crystal	space group	case	functional	result
tetragonal F₂Mg₂O₃Ti	P4/nmm	-	ML-r2SCAN	average LO phonon energy 76.4 meV
orthorhombic MgSn	Cmcm	-	ML-r2SCAN	elastic modulus 39.2 GPa
tetragonal Au₄MgMn	P4/mmm	-	ML-r2SCAN	volume per atom 17.3 Å³/atom
monoclinic Fe₁₂O₂₉	C2/m	-	ML-r2SCAN	magnetic polarization J 0.017 T
monoclinic Al₂HMg₂MnO₁₃Si₃	P2₁/m	(100) face	ML-r²SCAN+U	estimated surface band gap 1.56 eV
monoclinic Ni₂Y₂Zn	C2/c	-	ML-r2SCAN	ρ0 × λ 18.3 ×10⁻¹⁶ Ω m²
LiV(PO4)Br	P-1	at 300 K	ML-r²SCAN+U	CV 2.17 MJ/(m³ K)
tetragonal Ag₂In₂Sr	I4/mmm	-	ML-r2SCAN	width of the hyperbolic frequency range 0.000 eV
Ge9H8Br2O3	P21	-	ML-r²SCAN + SOC	spin splitting ΔEVB 7.90 meV
trigonal SSc₃Te₂	P-3m1	-	ML-r²SCAN+rVV10	DOS(EF) 0.567 per eV per atom
tetragonal Bi₂SiTe	P4/mmm	-	ML-r²SCAN+rVV10	imaginary dielectric function ε2 (interband only) at 5 eV 2.94
tetragonal Bi₉MgSc₂	P4/mmm	-	ML-r2SCAN	lowest-energy plasmon 14.2 eV